Estimates for ideal, clean interfaces

Fm-3m PrH2(110) on Fm-3m K2Te(111) | surrogate r2SCAN+rVV10 (remark: this method failed a lab check: work of separation) | work of separation: 0.39 J/m2
Ir4Si5 (001) (P21/m) covered by BaAg2 (011) (Imma) | surrogate r2SCAN+rVV10 | work of separation: 1.87 J/m2
pentaniobium trisilicide (100) (I4/mcm) covered by pentamolybdenum trisilicide (100) (I4/mcm) | surrogate r2SCAN+rVV10 | work of separation: 5.96 J/m2
Pm-3m ScAl3(110) on P42/nmc ZrO2(100) | surrogate r2SCAN+rVV10 (remark: this method failed a lab check: work of separation) | work of separation: 1.59 J/m2